ML-r2SCAN predicts that Li4CaTeO6 (C2) has an electron band mass of 0.65 m₀. ML-r2SCAN+rVV10 predicts that a single At ↔ Ge site swap in Ac$_2$GeAt$_2$ (R$\bar{3}$m) (charge: 0) has an energy required to interchange two atoms on nearby lattice sites of 1.57 eV. ML-r2SCAN+rVV10 gives Hf$_2$TaO$_2$N$_3$ (Cmcm) a direction-averaged phonon thermal conductivity of the isotopically pure crystal at 300 K from the Boltzmann transport equation with r2SCAN of 14.8 W/(m K). an ML model of the study of adsorption in HSE06 (starting from r2SCAN's structures) predicts that Tc$_2$Si$_5$ (0001) (P$\bar{3}$m1) has a HSE06 adsorption energy of H of -0.42 eV. ML-r2SCAN with HSE06 band edges predicts that YAu on AlAs(001) (remark: this method failed a lab check) has an n-SBH of 0.42 eV. ML-r2SCAN+rVV10 with HSE06 band edges gives SrAs(10$\bar{1}$0) deposited on AlPO$_4$(0001) a valence band discontinuity ΔE$_v$ (positive if higher in SrAs) of 5.00 eV. ML-r2SCAN predicts that Zn$_6$RuAs$_2$ (P$\bar{6}$2m) has a ΔH$_f$ of -0.03 eV/atom. ML-r2SCAN+U gives Ba$_2$Cd$_4$MoO$_8$ (100) (P$\bar{1}$) (from the bulk band edges) an E$_{vac}$ − E$_{VBM}$ of 3.93 eV. ML-r2SCAN with HSE06's shift gives In$_{0.44}$Te$_{0.23}$S$_{0.33}$ glass (remark: a learned potential made the glass; this method failed a lab check) an estimated optical band gap E$_g$ from the Tauc plot of 0.92 eV. ML-DD-RSH-CAM gives a Br substitutional on Se in SrRh$_2$Se$_4$ (P$\bar{6}$) (remark: further charges may be stable) an E(0/1+) - E$_{VBM}$ of 0.98 eV. ML-r2SCAN gives W$_{11}$Ru$_4$ (P4$_2$/mnm) an ω$_p$ of 3.48 eV. ML-r2SCAN+rVV10 with HSE06 band edges gives AlWO$_4$(20$\bar{1}$) covered by NbB(010) (remark: this method failed a lab check) an n-SBH of 0.35 eV.